Surrogate-model predictions

surrogate hybrid DFT (HSE06) predicts that the $\mathrm{Ga_{Mg}}$-$\mathrm{P_{Mg}}$ complex in B1 magnesium oxide has an E$_{bind}$ for $\mathrm{Ga_{Mg}}$[+1] + $\mathrm{P_{Mg}}$[+1] → ($\mathrm{Ga_{Mg}}$-$\mathrm{P_{Mg}}$)[+2] (energy released on pairing) of -0.04 eV.
ML-estimated hybrid DFT (HSE06) gives C on W's site next to Cu on W's site in 2H-WS2 (P63/mmc) an E$_{bind}$ for neutral pair from neutral constituents (energy released on pairing) of 0.68 eV.